# Values estimated by a neural network for known or invented materials

trigonal Bi2H2ICl3 (P3m1, #156) was studied in ML-r2SCAN+rVV10 shifted to the HSE06 gap, where its birefringence value (Δn) at λ = 589 nm equals 0.19.

Within ML-r2SCAN+rVV10 shifted to the HSE06 gap, rhombohedral Tb2GeSO6 (R3, #146) is found to have a birefringence value (Δn) at λ = 589 nm of 0.05.

Within ML-r2SCAN+U shifted to the HSE06 gap, trigonal Ba2MnAg3W9Cl33 (P-31m, #162) is found to have a birefringence value (Δn) at λ = 589 nm of 0.016.

Within ML-r2SCAN+rVV10 shifted to the HSE06 gap, triclinic B10H14N8O2 (P-1, #2) is found to have a birefringence value (Δn) at λ = 589 nm of 0.18.

rhombohedral potassium cesium tin chloride (K3CsSnCl6) (R-3c, #167) was studied in ML-r2SCAN+U+rVV10 shifted to the HSE06 gap, where its birefringence value (Δn) at λ = 589 nm equals 0.015.

trigonal RbNb2PO8 (P-3, #147) was studied in ML-r2SCAN shifted to the HSE06 gap, where its birefringence value (Δn) at λ = 589 nm equals 0.05.

Within ML-r2SCAN shifted to the HSE06 gap, trigonal Li2PdTeO6 (P-31c, #163) is found to have a birefringence value (Δn) at λ = 589 nm of 0.3.

triclinic K2Li2LuPaO6 (P1, #1) was studied in ML-r2SCAN+U shifted to the HSE06 gap, where its birefringence value (Δn) at λ = 589 nm equals 0.06.

tetragonal AgBS2 (I-42d, #122) was studied in ML-r2SCAN shifted to the HSE06 gap, where its birefringence value (Δn) at λ = 589 nm equals 0.11.

tetragonal Sr4As2S (I41/amd, #141) was studied in ML-r2SCAN+rVV10 shifted to the HSE06 gap, where its birefringence value (Δn) at λ = 589 nm equals 0.15.

Within ML-r2SCAN shifted to the HSE06 gap, Na3Mg2IrO6 (C2/m) is found to have a birefringence value (Δn) at λ = 589 nm of 1.3.

Within ML-r2SCAN+rVV10 shifted to the HSE06 gap, monoclinic C7H5NO3Te (P21/c, #14) is found to have a birefringence value (Δn) at λ = 589 nm of 0.5.